Output of a DFT surrogate for real and hypothetical materials (not first-principles results).

Compound & Functional & Remark & Electron barrier [eV] \\
\hline
ZnGa$_{2}$S$_{4}$(100) covered by Ti$_{2}$AlN(10-10) & ML-r2SCAN+rVV10 with HSE06 band edges & this method failed a lab check & 1.27 \\
Sc$_{4}$C$_{3}$(110) covered by TiH$_{2}$(112) & ML-r2SCAN+rVV10 with HSE06 band edges & this method failed a lab check & 0.61 \\
rhombohedral CuAlO$_{2}$(11-20) covered by Zr$_{3}$Al$_{3}$C$_{5}$(0001), coincidence cell 3 & ML-r2SCAN+rVV10 with HSE06 band edges & this method failed a lab check & 1.33 \\
Ba$_{3}$SiO$_{5}$(112) covered by HgIn(10-14) & ML-r2SCAN+rVV10 with HSE06 band edges & this method failed a lab check & 3.12 \\